Rough figures, taken from calculations and perturbed at random

cubic GaAs, Mg occupying one Ga site with the B_Ga substitutional defect as its nearest neighbour by approximate HSE06 => complex binding energy with E_F at the valence band's top 0 eV
low quartz (SiO2), S_O-O_i pair by approximate HSE06 => pair binding energy at total charge +1 3.48 eV
HfO2 in Pca21, 1NN complex of substitutional N on the O site with N at a site normally held by O by approximate HSE06 => (+3/+2) level measured from the valence band maximum 2.29 eV
beta-Ga2O3, S on O's site next to interstitial Ga by approximate HSE06 (remark: S_O–Ga_i(+5) may not be converged) => complex binding energy, S_O(+2) + Ga_i(+3) → S_O–Ga_i(+5) -0.9 eV
c-Si, Cu interstitial directly beside Zn at a site normally held by Si by approximate HSE06 => energy released by the reaction Zn_Si(0) + Cu_i(+1) → Zn_Si–Cu_i(+1) 0.59 eV
SiGe, ordered as zinc blende (the real alloy is random), complex of arsenic at a silicon site and phosphorus on the germanium site by approximate HSE06 (remark: As_Si–P_Ge can rearrange into a lower defect) => binding energy (positive if they attract) (As_Si(+1) + P_Ge(+1) + e⁻ → As_Si–P_Ge(+1)) 0.29 eV
SiC in F-43m, sulfur migration by the vacancy mechanism, 3C, on Si's site, paired with a vacancy of Si, charge 0, unpaired electrons: 2 by approximate r2SCAN => energy barrier for diffusion (excluding formation) (in all three dimensions) 4.48 eV
BN in F-43m, interstitial Hf in the +2 charge state, zinc-blende by approximate r2SCAN => migration barrier (in all three dimensions) 4.12 eV